{"formula": "InSb4O6", "sg": "P4/mmm", "xc": "ML-r2SCAN", "ρ(300 K) [micro-ohm cm]": 58}
{"formula": "Ru2VSi", "sg": "Fm-3m", "xc": "ML-PBEsol", "ρ(300 K) [micro-ohm cm]": 60}
{"formula": "Ba₅Si₃", "sg": "P4/ncc", "xc": "ML-PBEsol+SOC", "ρ(300 K) [micro-ohm cm]": 231}
{"formula": "In3Se4", "sg": "R-3m", "xc": "ML-PBEsol", "ρ(300 K) [micro-ohm cm]": 63}